These calculated values have been blurred a little, so none is exact.

Approximate HSE06+SOC valence band lineup (In0.25Al0.75P0.125Sb0.875 measured from Al0.8125Ga0.1875As0.125Sb0.875) for In0.25Al0.75P0.125Sb0.875/Al0.8125Ga0.1875As0.125Sb0.875 on GaSb(001): about 0.1 eV.
For MgS0.4375Te0.5625/CdS0.8125Se0.1875, pseudomorphic on InP(001), we find the approximate HSE06+SOC valence band lineup (MgS0.4375Te0.5625 measured from CdS0.8125Se0.1875) to be 0.72 eV.
The approximate HSE06+SOC value of the valence band lineup (Al0.3125Ga0.6875As measured from In0.375Ga0.625As0.5625P0.4375) for Al0.3125Ga0.6875As/In0.375Ga0.625As0.5625P0.4375 on GaAs(110) is -0.11 eV.
What does approximate dielectric-dependent hybrid+SOC give for the valence band lineup (BiAlO3 measured from CaHf0.5Sn0.5O3) of BiAlO3/CaHf0.5Sn0.5O3, pseudomorphic on BiAl0.75Y0.25O3(001)? 1.19 eV.
